crystal & space group & method & electron effective mass m* [m_e] \\
\hline
SrAu2F8 & P2/c & ML-r2SCAN+rVV10 & 4.4 \\
Ba2CuTeO6 & Cmc21 & ML-r2SCAN+U & 4.8 \\
NaCa2Cl5 & Cmcm & ML-r2SCAN+rVV10 & 0.65 \\
Li12Sc9Si6Sb3Te10S26 & P-1 & ML-r²SCAN & 1.25 \\
Mg3Ag2Si4O14 & C2/c & ML-r²SCAN & 9.1 \\
SrAl2SnS6 & C2/c & ML-r2SCAN+rVV10 & 0.44 \\
BaCa2Se3 & P21/m & ML-r2SCAN+rVV10 & 0.46 \\
K2V4O11 & C2/m & ML-r²SCAN & 2.20 \\
Rb2PdP4O12 & I-4 & ML-r²SCAN & 21.5 \\
Rb2KVCl6 & Fm-3m & ML-r2SCAN+U+rVV10 & 10.7 \\
InBi2O4I & P4/mmm & ML-r²SCAN & 0.227 \\
Ba6Si3BiTe3As7 & P-1 & ML-r2SCAN+rVV10 & 0.84 \\